Estimates for ideal, clean interfaces

1. Pm-3m ScAl3(110) on F-43m InP(100): surrogate r2SCAN+rVV10 (remark: this method failed a lab check: work of separation) work of separation (WoS) 2.38 J/m²
2. cubic MgAu(110)/fcc Cu(111) junction: surrogate r2SCAN+rVV10 work of separation (WoS) 2.53 J/m²
3. TaN(10-10) (P-6m2)/tetragonal Mo3B2(100) junction: surrogate r2SCAN+rVV10 work of separation (WoS) 2.79 J/m²
4. cubic InP(100)/tetragonal SnO(001) junction: surrogate r2SCAN+rVV10 work of separation (WoS) 0.46 J/m²
5. film of Zn(0001) on La-ended X1 oxyorthosilicate-structured La2SiO5(010): surrogate r2SCAN+rVV10 (remark: this method failed a lab check: a work of adhesion's change between two substrates) interfacial cleavage energy 0.78 J/m²
6. P4/mcc NbTe4(110) on R-3c LaCuO3(10-14): surrogate r2SCAN+rVV10 work of separation (WoS) 0.64 J/m²
7. L21 Co2FeAl(111)/tetragonal Hf2Si(211) junction: surrogate r2SCAN+rVV10 work of separation (WoS) 4.5 J/m²
8. orthorhombic ZnGeN2(010)/spinel MgSc2S4(100) junction: surrogate r2SCAN+rVV10 work of separation (WoS) 1.36 J/m²
9. cubic Ir(100)/cubic VH2(110) junction: surrogate r2SCAN+rVV10 work of separation (WoS) 4.24 J/m²
10. cubic Sc3InN(100)/γ-AgI(100) junction: surrogate r2SCAN+rVV10 (remark: this method failed a lab check: work of separation) work of separation (WoS) 1.77 J/m²
11. orthorhombic OsAs2(101)/cubic BaSnO3(100) junction: surrogate r2SCAN+rVV10 work of separation (WoS) 1.43 J/m²
12. Fd-3m MgCu2(111) on P-3m1 CaCd2Sb2(10-11): surrogate r2SCAN+rVV10 (remark: this method failed a lab check: work of separation) work of separation (WoS) 1.53 J/m²
13. cubic MgPd(111)/C40 NbGe2(0001) junction: surrogate r2SCAN+rVV10 work of separation (WoS) 2.93 J/m²
14. film of Li(110) on C(111) (diamond type): surrogate r2SCAN+rVV10 (remark: this method failed its lab check) interfacial cleavage energy 1.45 J/m²
15. tetragonal WSi2(101)/cubic Fe(110) junction: surrogate r2SCAN+rVV10 work of separation (WoS) 4.19 J/m²
16. orthorhombic Zr2Se(100)/trigonal ZrTe2(0001) junction: surrogate r2SCAN+rVV10 work of separation (WoS) 0.75 J/m²
17. α2-Ti3Al(10-10)/ilmenite-type CaSnO3(01-12) junction: surrogate r2SCAN+rVV10 (remark: this method failed a lab check: work of separation) work of separation (WoS) 2.97 J/m²
18. Ce(001) on Nb2O5(110) (B-type pentoxide structure): surrogate r2SCAN+rVV10 (remark: this method failed a lab check: a work of adhesion's change between two substrates) interfacial cleavage energy 3.05 J/m²
19. L12 ScRh3(110)/kagome CoSn(10-10) junction: surrogate r2SCAN+rVV10 work of separation (WoS) 3.45 J/m²
20. AuCu3-type TmIn3(110)/orthorhombic SrSnO3(001) junction: surrogate r2SCAN+rVV10 (remark: this method failed a lab check: work of separation) work of separation (WoS) 2.19 J/m²
21. fcc Al(111)/CsCl-type SmRh(100) junction: surrogate r2SCAN+rVV10 work of separation (WoS) 4.07 J/m²
22. film of Ba(110) on orthorhombic perovskite-structured LaGaO3(010): surrogate r2SCAN+rVV10 (remark: this method failed a lab check: a work of adhesion's change between two substrates) interfacial cleavage energy 2.93 J/m²
23. 1T-PdTe2(0001)/β-NaN3(01-12) junction: surrogate r2SCAN+rVV10 (remark: this method failed a lab check: work of separation) work of separation (WoS) 0.27 J/m²
24. rhombohedral B(10-11)/hexagonal CdSe(10-10) junction: surrogate r2SCAN+rVV10 work of separation (WoS) 1.91 J/m²